{"compound": "Ca3Ir2In3", "space_group": "P-62m", "system": "(30-32) surface", "method": "ML-r²SCAN", "surface energy σ [J/m^2]": 0.8}
{"compound": "Ba₁₁BiP₆Mo₆O₃₆", "space_group": "P1, triclinic", "method": "ML-r2SCAN+U", "compression modulus [GPa]": 83}
{"compound": "non-crystalline (Ga₂O₃)₀.₃₃₈(SnO₂)₀.₄₉₆(In₂O₃)₀.₁₆₅", "method": "ML-r2SCAN+rVV10", "remark": "a learned potential made the glass", "modulus of elasticity in tension [GPa]": 122}
{"compound": "β-Al₀.₇₅In₀.₂₅GaO₃/β-(Al₀.₇₅Ga₀.₂₅)₂O₃, (001) orientation, at the in-plane lattice constant of β-Ga₂O₃", "method": "an ML model of a dielectric-dependent hybrid + SOC", "remark": "this method failed a lab check", "valence band offset ΔEv (positive if lower in β-Al₁.₅Ga₀.₅O₃) [eV]": 0.3}
{"compound": "amorphous Se51Mg37Ta12 oxide", "method": "an ML model of a learned potential", "specific mass [g/cm^3]": 4.1}
{"compound": "Sr₂Si", "space_group": "Pnma, orthorhombic", "system": "La atom occupying a Sr lattice site, in the growth that favours it most", "method": "ML-r2SCAN with HSE06 band edges", "remark": "further charges may be stable", "defect formation energy E^f for a mid-gap Fermi level [eV]": -0.1}
{"compound": "La₂Pt₃Ir", "space_group": "Fmmm, orthorhombic", "method": "ML-r²SCAN", "plasma energy ħω_p [eV]": 2.5}
{"compound": "non-crystalline Ti₈As₄₀Se₅₂", "method": "ML-r2SCAN+rVV10", "remark": "a learned potential made the glass", "ΔE_form [eV per atom]": -0.2}
{"compound": "Mn₁₇InO₂₄", "space_group": "Cm, monoclinic", "method": "ML-r2SCAN+U", "estimated energy band gap [eV]": 0.5}
{"compound": "non-crystalline Si₂₄Sb₂₆Te₁₅Se₃₅", "method": "ML-r2SCAN+D3", "remark": "a learned potential made the glass", "energy of formation per atom [eV per atom]": -0.1}
{"compound": "Na₈Ca₅MgSi₄N₁₂(201̄) surface", "space_group": "P2/m, monoclinic", "method": "ML-r²SCAN", "ionization potential [eV]": 2.3}
{"compound": "Al₃BP₄", "space_group": "P4̄3m, cubic", "system": "vacant P site", "method": "ML-DD-RSH-CAM", "remark": "further charges may be stable", "(+1/0) charge transition level above the VBM [eV]": 1.5}
{"compound": "P63mc CdS(10-10) on P-4m2 AlGaAs2(112) [zincblende (110)]", "method": "ML-r2SCAN+rVV10 with HSE06 band edges", "valence band offset ΔEv (positive if lower in AlGaAs₂) [eV]": -1.2}
{"compound": "Cu₂MgAl₂S₅", "space_group": "Cm, monoclinic", "method": "ML-r²SCAN", "total (electronic + ionic) dielectric constant": 8}
{"compound": "amorphous As26Si7S48Te19", "method": "ML-r2SCAN+D3", "remark": "a learned potential made the glass", "energy of formation per atom [eV per atom]": -0.1}
{"compound": "BiTlTe₃", "space_group": "R3m, rhombohedral", "system": "Sn atom occupying a Tl lattice site", "method": "ML-HSE", "remark": "further charges may be stable", "(+1/0) charge transition level above the VBM [eV]": 0.6}